Machine-learning estimates for possibly hypothetical materials

lanthanum orthotantalate (space group P21/c), absolute temperature 300 K | ML-r2SCAN | isotopically pure lattice thermal conductivity 2.49 W/(m K)
Ba6Cd2Sb2Pt2O17 (space group P-4m2), absolute temperature 300 K | ML-r2SCAN | isotopically pure lattice thermal conductivity 1.65 W/(m K)
K2Na2Zn3CdAs4 (space group I41/acd) | ML-r²SCAN+rVV10 | mean lattice thermal conductivity with one isotope of each element at 300 K by the Boltzmann equation in r2SCAN 1.09 W/(m K)
NdPdSb (space group F-43m) | ML-r2SCAN | mean lattice thermal conductivity with one isotope of each element at 300 K by the Boltzmann equation in r2SCAN 4.2 W/(m K)